Predictions of a model fitted to DFT for possibly hypothetical materials

Within ML-r2SCAN, Ta4HfB6 in Cmmm is found to have a mean sound speed of 4.57 km/s.
Rh₆PdBi₂ in I4/mmm was studied in ML-r2SCAN, where its mean sound speed equals 2.45 km/s.